Surrogate-model predictions

| formula | theory | remark | work of separation [J/m²] |
|---|---|---|---|
| P-421c Pd4S(100) on I-42d CuGaS2(101) | estimated r2SCAN+rVV10 | this method failed a lab check: work of separation | 1.7 |
| TaP(001) covered by Mo₅Si₃(110) | estimated r2SCAN+rVV10 | - | 5 |
| ScPt(110) covered by Pd₇Se₂(001) | estimated r2SCAN+rVV10 | - | 3 |
| K(110) on LaAlO3(10−14) (rhombohedral perovskite structure) | estimated r2SCAN+rVV10 | this method failed a lab check: a work of adhesion's change between two substrates | 0.6 |
| cubic SrZrO₃(110) covered by MnBi(10-10) | estimated r2SCAN+rVV10 | this method failed a lab check: work of separation | 1.4 |
| Pt₂Si(100) covered by Ti₃Se₄(11-20) | estimated r2SCAN+rVV10 | - | 1 |
| SrRuO₃(010) covered by PtIn₂(111) | estimated r2SCAN+rVV10 | - | 1.8 |
| CuGaS₂(103) covered by ThTe(111) | estimated r2SCAN+rVV10 | this method failed a lab check: work of separation | 2.8 |
| MoSi₂(001) covered by Ta(111) | estimated r2SCAN+rVV10 | - | 4.6 |
| MgTiO₃(01-12) covered by Ag₂O₃(010) | estimated r2SCAN+rVV10 | - | 1.9 |
| Be(0001) on ZrO2-ended BaZrO3(001) (cubic perovskite structure) | estimated r2SCAN+rVV10 | this method failed a lab check: a work of adhesion's change between two substrates | 0.9 |
| Ta(110) covered by WSi₂(110) | estimated r2SCAN+rVV10 | - | 5.3 |
| TiSi(001) covered by Ti₅Se₄(110) | estimated r2SCAN+rVV10 | - | 1.8 |
| YGe₃(001) covered by WN(10-12) | estimated r2SCAN+rVV10 | - | 3.2 |
| Pnma CaTiO3(001) on Pbcn Rh2O3(001) | estimated r2SCAN+rVV10 | - | 2.7 |
| Ba₂HfS₄(001) covered by Th(100) | estimated r2SCAN+rVV10 | this method failed a lab check: work of separation | 1.1 |
| P63/mmc BaAgP(10-10) on P42/mnm MgF2(110) | estimated r2SCAN+rVV10 | - | 0.3 |
| Cu₂MgSiS₄(010) covered by ZrSi₂(010) | estimated r2SCAN+rVV10 | this method failed a lab check: work of separation | 1.5 |
| Ti₃Se₄(10-10) covered by Ni₂Si(001) | estimated r2SCAN+rVV10 | - | 2.2 |
| LaCu₂(10-11) covered by Pt₂Si(112) | estimated r2SCAN+rVV10 | - | 3 |
| P21/c As2Se3(010) on Fm-3m Li2Se(110) | estimated r2SCAN+rVV10 | - | 0.4 |
| Ti(10-10) covered by MgPd(100) | estimated r2SCAN+rVV10 | - | 4.1 |
| NbB₂(10-11) covered by MgAu(111) | estimated r2SCAN+rVV10 | - | 1.9 |
| Ge₄As₂Te₇(0001) covered by VIr₃(111) | estimated r2SCAN+rVV10 | this method failed a lab check: work of separation | 1.8 |